Machine-learning estimates, not calculations

P63/mmc Re(10-10) on Fm-3m Pb(111) / ML-predicted r2SCAN+rVV10 / ideal work of separation 2.53 J/m^2
cubic Sc3InN(100) on an orthorhombic dicalcium stannide (100) substrate / ML-predicted r2SCAN+rVV10 (remark: this method failed a lab check: work of separation) / ideal work of separation 1.38 J/m^2
trigonal SrMg2Sb2(10-11) on a trigonal gallium phosphate (0001) substrate / ML-predicted r2SCAN+rVV10 / ideal work of separation 1.84 J/m^2
tetragonal V3B2(100) on an orthorhombic Li2PdO2(001) substrate / ML-predicted r2SCAN+rVV10 (remark: this method failed a lab check: work of separation) / ideal work of separation 3.16 J/m^2